ML estimates for materials that may not exist (not calculations):

[an ML model of a learned potential] a-Ge20.3Al11.8Mg4.8O63.1: mass density = 3.3 g cm⁻³
[ML-HSE06] monoclinic NaGa(SeO4)2 [C2/m, monoclinic]: estimated band gap = 4.8 eV